Estimated by a model fitted to DFT

Crystal; Space group; Case; Method; Remark; Result
bixbyite In2O3; Ia-3; F at an O site paired with a Na_In substitution; ML-HSE06; shallow levels aren't counted; (+2/+1) level measured from the valence band maximum 0 eV
2H-WSe2; -; Si on the W sublattice next to one Zr atom in place of a host W atom; ML-estimated HSE06; -; charge-neutral pair binding energy 0.29 eV
θ-Al2O3; -; C-on-O substitution directly beside As substituting for Al; ML-estimated HSE06; shallow levels aren't counted; energy of the +2/+1 transition below the conduction band bottom 4.56 eV
Cu2O; Pn-3m; Nb atom at an interstitial site carrying total charge +5, cuprite; estimated r2SCAN; -; kinetic barrier to long-range diffusion 1.23 eV
baddeleyite-type HfO2; -; first-neighbour pair formed by Mg at a site normally held by Hf and Si occupying one O site; surrogate HSE06; -; energy gain upon Mg_Hf(-2) + Si_O(-2) → Mg_Hf–Si_O(-4) -0.76 eV
4H-SiC; -; nearest-neighbor pair of Zn substituting for Si and an I atom occupying a Si site; ML-HSE06; shallow levels aren't counted; position of the +1/0 level above the VBM 1.83 eV
silicon; -; interstitial N next to interstitial Ni; ML-estimated HSE06; -; complex binding energy with E_F at the valence band's top 0.76 eV
diamond-cubic Ge; Fd-3m; Co substituting for Ge and one Te atom in place of a host Ge atom on neighbouring sites; ML-predicted HSE06; -; binding energy for Co_Ge(-1) + Te_Ge(+2) → Co_Ge–Te_Ge(+1) 1.03 eV
α-quartz SiO2; -; Nb on Si's site next to a vacancy of O; ML-HSE06; -; binding energy in the neutral charge state 1.08 eV
rhombohedral LaAlO3; -; C on O's site next to Si on Al's site; estimated HSE06; shallow levels aren't counted; +7/+5 thermodynamic level (from VBM) 1.61 eV
monoclinic ZrO2; -; germanium at a zirconium site paired with a tellurium atom occupying an oxygen site; ML-estimated HSE06; -; binding energy (positive if they attract) (between neutral defects) 1.63 eV
GaP; F-43m; Co migration by the interstitial mechanism, zinc-blende, charge 0; ML-r2SCAN; -; hopping barrier for long-range diffusion 0.44 eV
rock-salt MgO; -; substitutional Ca on the Mg site with K occupying one Mg site as its nearest neighbour; surrogate HSE06; shallow levels aren't counted; +2/+1 transition level relative to the CBM (downward) 6.5 eV
rutile GeO2; P42/mnm; Sc on Ge's site next to Si on O's site; estimated HSE06; shallow levels aren't counted; ε(+3/+1) referenced to the valence band edge 2.05 eV
anatase TiO2; -; substitutional Ca on the Ti site with Sc occupying one Ti site as its nearest neighbour; surrogate HSE06; -; binding energy of the complex formed via Ca_Ti(+1) + Sc_Ti(0) → Ca_Ti–Sc_Ti(+1) 0.44 eV
rutile SnO2; -; Sb in place of one Sn atom paired with a F_i interstitial; ML-HSE06; -; binding energy for E_F pinned at the conduction band's bottom 0.5 eV
hexagonal GaN; -; Ge on Ga's site next to interstitial Fe; estimated HSE06; -; binding energy (positive if they attract) (Ge_Ga(+1) + Fe_i(+2) → Ge_Ga–Fe_i(+3)) -1.07 eV
HfZrO4; Pc; As on the Hf sublattice and one Fe atom in place of a host Zr atom on neighbouring sites, an ordered alloy; ML-estimated HSE06; shallow levels aren't counted; thermodynamic -3/-5 level above the valence band 5.04 eV
bulk 2H-MoS2; -; Ca on the Mo sublattice in the first coordination shell of an extra N atom between lattice sites; ML-predicted HSE06; -; binding energy (positive if they attract) (Ca_Mo(-2) + N_i(+1) → Ca_Mo–N_i(-1)) 1.52 eV
orthorhombic Si2N2O; -; As substituting for N next to a single Zr atom replacing Si; ML-HSE06; shallow levels aren't counted; transition level for +1/0 relative to the VBM 1.63 eV
wurtzite AlN; -; diffusing Cr interstitials carrying total charge +2; ML-estimated HSE06; -; long-range migration barrier 2.39 eV
β-Si3N4; P63/m; nearest-neighbor pair of a Na atom occupying a Si site and a C_N substitution; ML-HSE06; -; binding energy (positive if they attract) (C_N(+1) + Na_Si(-1) → C_N–Na_Si(0)) 2.61 eV
crystalline InGaZnO4, with Ga and Zn ordered in rows; -; interstitial Cr with the Al_In substitutional defect as its nearest neighbour; ML-predicted HSE06; -; binding energy (positive if they attract) (Al_In(0) + Cr_i(+4) → Al_In–Cr_i(+4)) 0.58 eV
ZnO; P63mc; +2 state of the interstitial Cu atom, wurtzite; ML-predicted HSE06; -; energy barrier for diffusion (excluding formation) 0.58 eV